Rough figures, taken from calculations and perturbed at random

approximate HSE06 hybrid DFT gives S substituting for N complexed with a B vacancy in c-boron nitride a pairing energy ($\mathrm{S_{N}}^{•}$ + $\mathrm{V_{B}}$′′ -> ($\mathrm{S_{N}}$-$\mathrm{V_{B}}$)′, energy released on pairing) of 4.09 eV.

approximate HSE06 hybrid DFT gives C substituting for O complexed with F at an interstitial site in monoclinic zirconium(IV) oxide (remark: C_O–F_i(+2) can rearrange into a lower defect; C_O–F_i can rearrange into a lower defect; F_i can rearrange into a lower defect) a pairing energy ($\mathrm{C_{O}}^{•••}$ + $\mathrm{F_{i}}$′ -> ($\mathrm{C_{O}}$-$\mathrm{F_{i}}$)$^{••}$, energy released on pairing) of 1.92 eV.

approximate HSE06 hybrid DFT gives N on O's site next to a vacancy of Al in alpha-Al2O3 in R-3c (remark: N_O–v_Al(-4) may not be converged; N_O–v_Al can rearrange into a lower defect; v_Al can rearrange into a lower defect) a pairing energy ($\mathrm{N_{O}}$′ + $\mathrm{V_{Al}}$′′′ -> ($\mathrm{N_{O}}$-$\mathrm{V_{Al}}$)′′′′, energy released on pairing) of -0.92 eV.

approximate HSE06 hybrid DFT predicts that Si substituting for In complexed with Zn substituting for In in c-diindium trioxide has a pairing energy (n-type limit, E$_F$ = E$_c$, energy released on pairing) of 0.74 eV.

approximate HSE06 hybrid DFT gives Al substituting for Mg complexed with a Mg vacancy in magnesium monoxide a pairing energy ($\mathrm{Al_{Mg}}^{•}$ + $\mathrm{V_{Mg}}^{×}$ -> ($\mathrm{Al_{Mg}}$-$\mathrm{V_{Mg}}$)$^{•}$, energy released on pairing) of 0 eV.

approximate HSE06 hybrid DFT predicts that N substituting for As complexed with Zn substituting for Ga in gallium monoarsenide has a pairing energy (neutral defects, energy released on pairing) of 0.07 eV.

approximate HSE06 hybrid DFT predicts that S on O's site next to a vacancy of Zn in wurtzite ZnO in P63mc (remark: S_O–v_Zn can rearrange into a lower defect) has a pairing energy (neutral defects, energy released on pairing) of 2.37 eV.

approximate HSE06 hybrid DFT predicts that Lu on Hf's site next to interstitial F in monoclinic HfO2 in P21/c (remark: Lu_Hf–F_i(0) can rearrange into a lower defect; the host may rearrange around Lu_Hf–F_i(0); Lu_Hf–F_i can rearrange into a lower defect; F_i(+1) can rearrange into a lower defect; F_i can rearrange into a lower defect) has a pairing energy ($\mathrm{Lu_{Hf}}$′ + $\mathrm{F_{i}}^{•}$ -> ($\mathrm{Lu_{Hf}}$-$\mathrm{F_{i}}$)$^{×}$, energy released on pairing) of 0.63 eV.

approximate HSE06 hybrid DFT gives Hf on Al's site next to a vacancy of O in rhombohedral LaAlO3 in R-3c a pairing energy ($\mathrm{Hf_{Al}}^{•}$ + $\mathrm{V_{O}}^{×}$ + e⁻ -> ($\mathrm{Hf_{Al}}$-$\mathrm{V_{O}}$)$^{×}$, energy released on pairing) of 0.7 eV.

approximate HSE06 hybrid DFT predicts that Ga substituting for Hf complexed with Ta substituting for Hf in ordered Hf$_{0.5}$Zr$_{0.5}$O$_2$ in Pc (an ordered alloy) has a pairing energy ($\mathrm{Ga_{Hf}}^{×}$ + $\mathrm{Ta_{Hf}}^{•}$ -> ($\mathrm{Ga_{Hf}}$-$\mathrm{Ta_{Hf}}$)$^{•}$, energy released on pairing) of 0.37 eV.

approximate HSE06 hybrid DFT predicts that interstitial F next to interstitial F in 4H-SiC in P63mc (remark: the host may rearrange around F_i–F_i(+2)) has a pairing energy ($\mathrm{F_{i}}^{•}$ + $\mathrm{F_{i}}^{•}$ -> ($\mathrm{F_{i}}$-$\mathrm{F_{i}}$)$^{••}$, energy released on pairing) of 1.58 eV.

approximate HSE06 hybrid DFT gives N substituting for S complexed with H at an interstitial site in 2H-tungsten(IV) sulfide a pairing energy (E$_F$ = E$_v$ + E$_g$/2, energy released on pairing) of 3.41 eV.

approximate HSE06 hybrid DFT gives Al substituting for Y complexed with Ge substituting for Y in cubic yttrium sesquioxide (remark: some electrons of Al_Y–Ge_Y(-5) may be the host's own; Al_Y–Ge_Y(-5) may not be converged; some electrons of Ge_Y(-3) may be the host's own) a pairing energy ($\mathrm{Al_{Y}}$′ + $\mathrm{Ge_{Y}}$′′′ + e⁻ -> ($\mathrm{Al_{Y}}$-$\mathrm{Ge_{Y}}$)′′′′′, energy released on pairing) of 0.3 eV.

approximate HSE06 hybrid DFT predicts that a substitutional B impurity complexed with a substitutional O impurity in diamond (carbon) has a pairing energy (E$_F$ = E$_v$ + E$_g$/2, energy released on pairing) of 2.29 eV.

approximate HSE06 hybrid DFT predicts that Zn substituting for Sn complexed with H at an interstitial site in rutile tin(IV) oxide (remark: the host may rearrange around Zn_Sn–H_i(+1)) has a pairing energy ($\mathrm{Zn_{Sn}}^{×}$ + $\mathrm{H_{i}}^{•}$ -> ($\mathrm{Zn_{Sn}}$-$\mathrm{H_{i}}$)$^{•}$, energy released on pairing) of 0.92 eV.

approximate HSE06 hybrid DFT predicts that B substituting for Si complexed with a Si vacancy in zinc-blende Si$_{0.5}$Ge$_{0.5}$ (an ordered alloy) (remark: B_Si–v_Si(-3) can rearrange into a lower defect; B_Si–v_Si can rearrange into a lower defect; B_Si(-1) can rearrange into a lower defect) has a pairing energy ($\mathrm{B_{Si}}$′ + $\mathrm{V_{Si}}$′′ -> ($\mathrm{B_{Si}}$-$\mathrm{V_{Si}}$)′′′, energy released on pairing) of -0.18 eV.